Surrogate-model predictions

Cu<sub>2</sub>MgSiS<sub>4</sub> (010) [Pmn2<sub>1</sub>] covered by Co (100) [Fm-3m]; ML-estimated r2SCAN+rVV10 (remark: this method failed a lab check: work of separation); work of separation (WoS): 1.5 J/m2
Cu<sub>2</sub>CdSnS<sub>4</sub> (001) [I-42m] covered by ZrGe (110) [Pnma]; ML-estimated r2SCAN+rVV10 (remark: this method failed a lab check: work of separation); work of separation (WoS): 1.2 J/m2
MgF<sub>2</sub> (110) (rutile type) covered by Pt<sub>3</sub>Sn (111); ML-estimated r2SCAN+rVV10 (remark: this method failed a lab check: a work of adhesion's change between two substrates); interfacial cleavage energy: 0.5 J/m2
V<sub>3</sub>Si (110) [Pm-3n] covered by CoGe<sub>2</sub> (201) [Cmce]; ML-estimated r2SCAN+rVV10; work of separation (WoS): 4.3 J/m2
NbRu (111) [P4/mmm] covered by CoAl (110) [Pm-3m]; ML-estimated r2SCAN+rVV10; work of separation (WoS): 4.4 J/m2
CuCl (110) [F-43m] covered by Nb<sub>3</sub>Te (110) [Pm-3n]; ML-estimated r2SCAN+rVV10 (remark: this method failed a lab check: work of separation); work of separation (WoS): 2.6 J/m2
Ca-ended CaTiO<sub>3</sub> (010) (orthorhombic perovskite type) covered by Ir (001); ML-estimated r2SCAN+rVV10 (remark: this method failed a lab check: a work of adhesion's change between two substrates); interfacial cleavage energy: 1.8 J/m2
Hf<sub>3</sub>Al<sub>3</sub>C<sub>5</sub> (0001) [P6<sub>3</sub>/mmc] covered by LaPd<sub>3</sub> (111) [Pm-3m]; ML-estimated r2SCAN+rVV10; work of separation (WoS): 3.1 J/m2
Fm-3m K2Se(111) on P-3m1 CaI2(0001); ML-estimated r2SCAN+rVV10; work of separation (WoS): 0.1 J/m2
Os(0001) on V-ended SrVO3(001) (cubic perovskite structure); ML-estimated r2SCAN+rVV10 (remark: this method has passed no lab check, and failed one on pairs that react); interfacial cleavage energy: 1.8 J/m2
NbB (111) [Cmcm] covered by YSi<sub>2</sub> (10-11) [P6/mmm]; ML-estimated r2SCAN+rVV10; work of separation (WoS): 3.1 J/m2
PtSi (100) [Pnma] covered by HfMo<sub>2</sub> (111) [Fd-3m]; ML-estimated r2SCAN+rVV10; work of separation (WoS): 4.6 J/m2
GaP (100) [F-43m] covered by ScPt<sub>3</sub> (100) [Pm-3m]; ML-estimated r2SCAN+rVV10 (remark: this method failed a lab check: work of separation); work of separation (WoS): 3.7 J/m2
P63mc CdSe(10-10) on Pbcn AlTaO4(010); ML-estimated r2SCAN+rVV10; work of separation (WoS): 0.6 J/m2
SnS<sub>2</sub> (0001) [P-3m1] covered by LiBr (100) [Fm-3m]; ML-estimated r2SCAN+rVV10; work of separation (WoS): 0.2 J/m2
SrBi<sub>2</sub>Ta<sub>2</sub>O<sub>9</sub> (100) [Cmc2<sub>1</sub>] covered by CoPt (100) [P4/mmm]; ML-estimated r2SCAN+rVV10 (remark: this method failed a lab check: work of separation); work of separation (WoS): 2.1 J/m2